crystal & space group & method & effective mass (holes) [mₑ] \\
\hline
Gd2Mo2O9 & P-1 & ML-r²SCAN & 8.4 \\